Machine-learning estimates for known or invented materials (not calculations):

ML-DFT-r2SCAN run on PbTa on amorphous Al2O3 with 2 O/nm² between them (remark: a learned potential made the glass) finished: work of adhesion Wad for rigid separation = 0.99 J/m2
ML-r2SCAN, from the Fermi surface run on K2NiAu6 (P321) finished: mean free-carrier plasma frequency ωpl = 3.12 eV
an ML model of the study of adsorption in HSE06+D4 (starting from r2SCAN's structures) run on BaCdO2 (P3121), (01-12)-oriented surface finished: ΔE_ads(H2O) at the HSE06-D4 level = -1.03 eV
ML-DFT-r2SCAN run on Pd2GaIn (Fm-3m), (110)-oriented surface finished: surface energy = 0.93 J/m2
ML-HSE06 with spin–orbit coupling run on GaAs1−xPx (x = 0.75)/GaP1−xSbx (x = 0.125) heterojunction, strained to InP (001) (remark: this method failed a lab check) finished: valence band offset of GaAs0.25P0.75 with respect to GaP0.875Sb0.125 = -0.11 eV
ML-DFT-HSE06 run on AuSbOS (P21) finished: formation energy per atom = -0.53 eV/atom
ML-RPBE run on YCuTeSe2S2 (P-4m2), (110)-oriented surface finished: ΔE_H (RPBE) = 0.18 eV
ML-DFT-r2SCAN run on K2LiFeO3 (Cmme) (remark: without LO-TO splitting) finished: ω_max(Γ) = 721 cm^-1
ML-DFT-r2SCAN run on Mn2FeGaN (C2/m), V_N[0] defect, N-rich conditions finished: ΔEf = 1.49 eV
ML-DFT-r2SCAN run on Sc3NiMn2 (P-3m1) finished: bulk elastic modulus = 72 GPa
ML-r2SCAN+rVV10 with HSE06 band edges run on TaON(111) (P21/c) covered by AlInN2(010) (Pmc21) [wurtzite (10-10)] finished: valence band offset of AlInN2 with respect to TaON = 0.54 eV
ML-DFT-r2SCAN run on LiZnPO4 (lithium zinc phosphate) (R3) (remark: without LO-TO splitting) finished: ω_max(Γ) = 1100 cm^-1
an ML model of a learned potential run on amorphous Si13.5Ta11.6Al6.3Sr1.7O67 finished: density = 4.20 g/cc
ML-DFT-r2SCAN run on GdCoO3 (Pnma), V_O[0] defect, O-rich conditions finished: ΔEf = 3.80 eV
ML-DFT-r2SCAN run on Sr8N5F (P1) finished: high-frequency dielectric constant ε∞ (r2SCAN) = 5.96
ML-r2SCAN+rVV10 run on CaMg2Sb2(0001) (P-3m1) with an Al(100) (Fm-3m) overlayer, lattice match 2 (remark: this method failed a lab check) finished: interface separation energy = 0.84 J/m2